All results below come from a machine-learned surrogate that estimates what the named method would give; none is a calculation or measurement. Some random noise has been added.

For the complex binding energy for neutral pair from neutral constituents (> 0 is attractive) of a Bi substitutional on Ge next to a Ga substitutional on Si in zinc-blende SiGe (F-43m, No. 216, alloy with ordered site occupancy), estimated HSE06 hybrid DFT yields 1.54 eV.
The Eb (neutral pair from neutral constituents, energy cost of separating the pair) for a substitutional Zn impurity complexed with interstitial Mn in diamond-cubic Ge (Fd-3m), according to estimated HSE06 hybrid DFT, is 1.92 eV.
Based on estimated HSE06 hybrid DFT, the binding energy (positive if they attract) (between neutral defects) for a defect pair of a Na interstitial defect and a vanadium atom occupying a Si lattice site in zincblende SiGe (F-43m, no. 216, an ordered alloy) is estimated at 0.2 eV.
With the estimated HSE06 hybrid DFT functional, the incremental interstitial binding energy for an interstitial O atom trapped by a cluster of one Ga substituted next to a vacancy in diamond-cubic Ge (remark: all defects neutral) works out to about 2.3 eV.
The table lists the estimated HSE06 hybrid DFT association energy (neutral defects, positive means attraction) for the Sn_Ge-Nbᵢ complex in α-Ge as 0.6 eV.
This section concerns the Cr-Ag pair (Cr_Si–Agᵢ) in zinc-blende Si₀.₅Ge₀.₅ (chemically ordered alloy), whose E_bind (positive means attraction) for neutral pair from neutral constituents in estimated HSE06 hybrid DFT is about 2.59 eV.
The estimated HSE06 hybrid DFT data give the binding energy (positive if they attract) (between neutral defects) for Ca on Si's site next to N on Si's site in diamond cubic Si (Fd-3m) as about 3.08 eV.
Next is a defect pair of Al substituting for Si and Hf substituting for Ge in zinc-blende Si0.5Ge0.5 (chemically ordered alloy), where estimated HSE06 hybrid DFT puts the association energy (neutral pair from neutral constituents, energy cost of separating the pair) at -0.5 eV.
In the estimated HSE06 hybrid DFT description of Zn on Si's site next to Zn on Si's site in zinc-blende SiGe (F-43m, an ordered alloy), the binding energy (positive if they attract) (between neutral defects) is 0.7 eV.
